At the ML-r2SCAN+rVV10 level, Cs₂PbCeS₄ [P2/m] shows a VB1–VB2 splitting of 0.77 eV. According to ML-DFT (r2SCAN), RaNiO₃ [Pnma] has a VB1–VB2 splitting of 0.00 eV. According to ML-r2SCAN+rVV10, Sr₂Hg₂SeSO₂ [C2] has a VB1–VB2 splitting of 0.14 eV. At the ML-DFT (r2SCAN) level, Y₃GaO₆ [Cmc2₁] shows a VB1–VB2 splitting of 0.08 eV. At the ML-r2SCAN+rVV10 level, Bi₃Pu₄O₁₀Cl₅ [C2/m] shows a VB1–VB2 splitting of 0.04 eV. At the ML-r2SCAN+rVV10 level, Ba₃BPS₇ [Pnma] shows a VB1–VB2 splitting of 0.00 eV. According to ML-r2SCAN+rVV10, C₆H₄BaN₂O₅ [P-4m2] has a VB1–VB2 splitting of 0.00 eV. According to ML-DFT (r2SCAN), LiNbO₃ [R-3c] has a VB1–VB2 splitting of 0.00 eV. According to ML-r2SCAN+rVV10, NaTlSe₃ [Cm] has a VB1–VB2 splitting of 0.62 eV. According to ML-r2SCAN+rVV10, C₁₃H₁₅ClF₄N₂ [Cc] has a VB1–VB2 splitting of 0.00 eV. According to ML-DFT (r2SCAN), SrNd2ZrO6 [R3] has a VB1–VB2 splitting of 0.02 eV. According to ML-DFT (r2SCAN), Rh₆VO₄(PO₄)₅ [Imm2] has a VB1–VB2 splitting of 0.02 eV.